Rough figures, taken from calculations and perturbed at random

crystal	space group	case	theory	remark	result
monoclinic HfO2	-	V_O defect and Zr on the Hf sublattice on neighbouring sites	approximate HSE06	-	ε(+1/0) above the valence band maximum 4.67 eV
2H-WSe2	-	Cl on Se's site next to Re on W's site	approximate HSE06	-	+2/+1 level relative to the VBM 0.41 eV
monoclinic ZrO2	-	Ge on Zr's site	approximate HSE06	-	energy of the +1/0 transition above the valence band top 0.1 eV
Hf0.5Zr0.5O2 in hafnia's polar orthorhombic form, with Hf and Zr in alternate (001) planes	-	W at a site normally held by Hf adjacent to La on the Hf sublattice	approximate HSE06	some electrons of La_Hf–W_Hf(-4) may be the host's own	ε(-2/-4) referenced to the valence band edge 5.35 eV
bulk hexagonal BN	-	one H atom in an interstitial position immediately neighbouring a single N atom replacing B	approximate HSE06	at or just beyond a band edge in HSE06	transition level for +2/+1 relative to the VBM -0.47 eV
θ-Al2O3	-	hydrogen interstitial	approximate HSE06	-	ε(+1/-1) − E_V 3.69 eV
silicon	-	nearest-neighbour configuration of the Au_Si substitutional defect and B on the Si sublattice	approximate HSE06	-	0/-1 ionization level above the VBM 0.41 eV
4H-SiC	P63mc	Mg replacing a Si atom next to a H atom at an interstitial site	approximate HSE06	-	position of the 0/-1 level above the VBM -0.04 eV
cubic Y2O3	Ia-3	complex of the O interstitial and Ge on the Y sublattice at nearest-neighbour separation	approximate HSE06	-	E(+2/+1) − E_VBM 0.48 eV
β-Ga2O3	C2/m	extra, interstitial Ga atom beside N replacing an O atom	approximate HSE06	N_O–Ga_i(+4) may not be converged	ε(+4/+2) above the valence band maximum 0.44 eV
crystalline InGaZnO4, with Ga and Zn ordered in rows	-	Ga on Zn's site next to W on In's site	approximate HSE06	-	+3/+2 thermodynamic level (from VBM) 1.83 eV
zircon (ZrSiO4)	-	F atom occupying an O site next to the Si vacancy	approximate HSE06	F_O–v_Si can rearrange into a lower defect	0/-3 level, VBM-referenced 3 eV
wurtzite AlN	-	Hf on the Al sublattice directly beside the Al vacancy	approximate HSE06	-	location of ε(+1/0) above the valence band edge 0.67 eV
bixbyite In2O3	Ia-3	single N atom replacing O adjacent to the Zr_In substitutional defect	approximate HSE06	-	transition level for +2/0 relative to the VBM 1.06 eV
β-Si3N4	P63/m	nearest-neighbour pair of the Ti-on-Si substitution and a single N vacancy	approximate HSE06	-	ε(+1/0) − E_V 2.02 eV
rutile GeO2	-	vacancy on the O sublattice and one H atom in an interstitial position side by side	approximate HSE06	the atom fills the vacancy	ε(+3/+1) referenced to the valence band edge 1.56 eV